Machine-learning estimates, not calculations

{"formula": "hafnium silicate", "sg": "#141", "case": "Ni-H pair (Ni_Hf–H_i)", "xc": "ML-estimated HSE06 hybrid DFT", "binding energy (positive if they attract) (Ni_Hf(-3) + H_i(-1) → Ni_Hf–H_i(-4)) [eV]": -0.68}
{"formula": "IGZO", "sg": "#10", "case": "Hf-W pair (HfIn–WZn), ordered mixed crystal", "xc": "ML-HSE06 hybrid DFT", "binding energy (positive if they attract) (Hf_In(+1) + W_Zn(+3) → Hf_In–W_Zn(+4)) [eV]": -0.69}
{"formula": "zinc-blende SiGe", "sg": "#216", "case": "Al-Bi pair (AlGe–BiSi), ordered mixed crystal", "xc": "ML-predicted HSE06 hybrid DFT", "binding energy (positive if they attract) (Al_Ge(-1) + Bi_Si(+1) → Al_Ge–Bi_Si(0)) [eV]": 0.62}
{"formula": "c-silicon", "case": "Be-N pair (Be_i–N_i)", "xc": "surrogate HSE06 hybrid DFT", "binding energy (positive if they attract) (between neutral defects) [eV]": 1.74}
{"formula": "germanium-I", "case": "Au-H pair (Au_Ge–H_i)", "xc": "ML-HSE06 hybrid DFT", "binding energy (positive if they attract) (between neutral defects) [eV]": 1.47}
{"formula": "wurtzite aluminum nitride", "case": "Li-Ta pair (LiAl–TaAl)", "xc": "ML-predicted HSE06 hybrid DFT", "binding energy (positive if they attract) (Li_Al(-2) + Ta_Al(0) → Li_Al–Ta_Al(-2)) [eV]": 0.33}
{"formula": "α-alumina", "case": "Fe-H pair (Fe_Al–H_i)", "xc": "ML-HSE06 hybrid DFT", "binding energy (positive if they attract) (Fe_Al(-1) + H_i(-1) → Fe_Al–H_i(-2)) [eV]": 0.37}
{"formula": "α-gallium nitride", "case": "Ta-H pair (Ta_Ga–H_i)", "xc": "estimated HSE06 hybrid DFT", "binding energy (positive if they attract) (between neutral defects) [eV]": 1.93}